In place of calculations or measurements, all entries below give a machine-learned model's estimate of what the named method would yield. Some random noise has been added.

Density functional theory with ML-r²SCAN puts the relaxed film-substrate work of separation for the interface between Cr(110) and C-terminated WC(0001) containing 9.6 atoms of titanium per square nanometre (remark: not checked against measurements) at about 3.77 J/m².
The predicted interfacial work of separation for the Ag(111)/VSi₂(11-21) stack with magnesium at 3/4 monolayer coverage between the layers (remark: this method has passed no lab check, and failed one on pairs that react), using ML-r2SCAN+rVV10, is 2.1 J/m².
The table lists the ML-r²SCAN best-site segregation energy (interface minus semiconductor interior) for a single cobalt interstitial at the Ge(001) face beneath a layer of RhGe (remark: an idealized interface) as -2.53 eV.
Result for a defect pair of rhenium at a substitutional site and iron in an interstitial position (Re_Si–Fe_i) in diamond cubic Si, ML-HSE level, pair binding energy (neutral defects, positive if bound): 1.8 eV.
Within the ML-HSE approximation, the E_bind (isolated defects minus complex) for neutral defects for Nb on Ca's site next to interstitial Au in CaF2 (Fm-3m) takes the value 4.1 eV.
For reference, the ML-r2SCAN+rVV10 work of separation for rutile-type TiO₂(101) covered first with 11.0 atoms of hydrogen per square nanometre and then with Rh(111) (remark: this method failed a lab check: a work of adhesion's change between two substrates) is 0.50 J/m².
Our ML-HSE estimate of the Eb (> 0 is attractive) for neutral defects for Cl on N's site next to Si on N's site in wurtzite AlN (P63mc) is 3.9 eV.
Going by ML-HSE, the binding energy for neutral defects (positive = bound) for the oxygen–palladium complex (Oᵢ–Pd_Ge) in zinc-blende SiGe (long-range-ordered alloy) should be 0.7 eV.
Within the ML-HSE approximation, the association energy (neutral defects, positive = bound) for Cl on O's site next to Nb on Ti's site in tetragonal SrTiO3 (I4/mcm) takes the value 0.3 eV.
Property: binding energy of the added interstitial; system: a vacancy decorated with two Ga on adjacent substitutional sites in Si after capturing a single titanium interstitial (remark: all defects neutral); ML-HSE value: 2.3 eV.
Note that the ML-r2SCAN+rVV10 relaxed separation work (lower of the values for leaving the impurity on the film or on the substrate) for Au(111) bonded to B-terminated W₂B(001) with hydrogen impurities at 1.2e15 cm⁻² in between (remark: this method has passed no lab check, and failed one on pairs that react) is about 1.1 J/m².
